formula & functional & remark & Schottky barrier to the conduction band [eV] \\
\hline
Co on Ge(111) & ML-r2SCAN with HSE06 band edges & this method failed a lab check & 0.62 \\